Neural-network predictions for possibly hypothetical materials (not simulated directly).

ML-r²SCAN gives a neutral Pd vacancy in Sc3Pd12Zn [P4/mmm] (Pd-rich) a formation enthalpy of 1.16 eV.

ML-r²SCAN+rVV10 gives melt-quenched amorphous Si0.62K0.27Y0.11Ox (remark: a learned potential made the glass) a density ρ of 2.62 g/cm³.

ML-r²SCAN gives a tetragonal Ag4AlSi7(116) slab [I-4m2, no. 119] a surface formation energy of 0.80 J/m^2.

ML-r²SCAN+rVV10 gives Y(0001) on a TeO2(101) (paratellurite structure) substrate (remark: this method failed a lab check) a work of separation (WoS) of 5.17 J/m^2.

ML-r²SCAN gives melt-quenched amorphous Ti0.56In0.16Sb0.15Se0.13 (remark: a learned potential made the glass) a static dielectric constant ε0 of 19.1.

ML-r²SCAN predicts that the Si–Zn antisite pair in cubic Ca4Zn2Si3O12 [Fd-3m, no. 227] (charge: 0) has an antisite pair formation energy (nearby sites) of 2.70 eV.

ML-r²SCAN+rVV10 predicts that amorphous Te62Y25B13 oxide (remark: a learned potential made the glass) has a Young's modulus of 50.7 GPa.

ML-r²SCAN+rVV10 gives rhombohedral TiTlH4N2F3 [R-3m, no. 166] an incompressibility of 29.7 GPa.

ML-HSE06 gives orthorhombic CoOCl [Pmmn, no. 59] an estimated Eg of 2.48 eV.

ML-r²SCAN+rVV10 gives bilayer HfZrSe6 (remark: this method failed a lab check) an interlayer separation energy of 0.331 J/m^2.

ML-HSE06 gives N replacing F in cubic KY3F10 (remark: further charges may be stable) a (+1/0) defect level above the top of the valence band of 2.83 eV.

ML-HSE06 predicts that a trigonal In2SiF6(0001) slab [P-3m1, no. 164] (from the bulk band edges) has an ionization potential (IP) of 6.39 eV.

ML-r²SCAN+rVV10 predicts that an orthorhombic Na3Zn3Sn2Sb3(001) slab [Pmma, no. 51] has a surface formation energy of 0.47 J/m^2.

an ML model of the study of adsorption in HSE06 (starting from r²SCAN's structures) predicts that the (021) surface of SrLaZr4Zn2N8 [Cmcm] has a HSE06 adsorption energy of H of -0.81 eV.

ML-r²SCAN predicts that an isolated Bi solute atom in hexagonal titanium (Ti) [P63/mmc, no. 194] has an E_sol relative to the pure solute element of -0.36 eV.

ML-r²SCAN predicts that orthorhombic Sr3Eu3Cu16Sn4Ge4 [Amm2, no. 38] has a plasma frequency of 2.53 eV.

ML-r²SCAN predicts that tetragonal Al4Zn24Cu7Si [P4/mmm, no. 123] has an estimated Eg of 0.00 eV.

ML-BEEF-vdW, on RPBE's structures gives the (10-11) surface of hexagonal vanadium diboride (VB2) [P6/mmm, no. 191] a BEEF-vdW-computed energy of adsorption for CO of -1.15 eV.

ML-r²SCAN with HSE06's shift gives melt-quenched amorphous Ta0.63La0.23Pb0.14Ox (remark: a learned potential made the glass; this method failed a lab check) an estimated optical band gap Eg from the Tauc plot of 4.47 eV.

ML-r²SCAN+U gives a neutral O monovacancy in triclinic AgCuPu2O8 [P-1, no. 2] (oxygen-rich environment) a formation enthalpy of 1.17 eV.

an ML model of a dielectric-dependent hybrid with spin–orbit coupling gives the interface of LaGaO3 with K0.5Na0.5Nb0.5Sb0.5O3 on a (001) K0.5Na0.5TaO3 substrate (remark: this method failed a lab check) a VBM of the first layer relative to the second layer of 0.31 eV.

ML-DD-RSH-CAM predicts that Fe replacing In in monoclinic AgInTeSe [Cc, no. 9] (remark: further charges may be stable) has an acceptor ionization energy (0/-1) of 0.42 eV.

ML-r²SCAN gives a neutral O vacancy in RaTiO3 [Pm-3m] (O-rich) a formation enthalpy of 4.98 eV.

ML-r²SCAN predicts that trigonal Ta3Mn8Zn [P3m1, no. 156] has a G of 95 GPa.

ML-r²SCAN and r²SCAN+rVV10 gives orthorhombic Na2SiTe3 [Cmc21, no. 36] a total (electronic + ionic) dielectric constant of 8.2.

ML-r²SCAN+rVV10 gives Sb(0001) on a Mo-terminated Mo2B(001) (CuAl2 structure) substrate (remark: this method failed a lab check) a work of separation (WoS) of 2.26 J/m^2.

ML-r²SCAN with hybrid band edges gives 4H-SiC with an a-Al0.7Ge0.3O1.2N0.3 overlayer (remark: a learned potential made the glass; this method failed a lab check) a ΔEc (insulator relative to the semiconductor) of 0.27 eV.

ML-r²SCAN gives trigonal Ni2ZnGe2 [P-3m1, no. 164] a G of 59 GPa.

ML-r²SCAN+rVV10 predicts that monoclinic FeBiO2At [P21/m, no. 11] has an electron band mass of 1.90 m0.

ML-r²SCAN+rVV10 gives ZnAlGaSe4 [I-4] a G of 28.0 GPa.

ML-r²SCAN predicts that CaAgAuSn [F-43m] has a G of 15.2 GPa.

ML-r²SCAN+rVV10 gives the (21-30) surface of Ac5Y2Cu4Rh2Au2 [P-6m2] an E_vac − EF of 2.96 eV.